Q: What does ML-DFT (r2SCAN) give for an isolated Ta impurity in hexagonal Au (gold) in P6_3/mmc, no. 194?
A: The ΔH_sol (elemental solute reference) is 0.6 eV.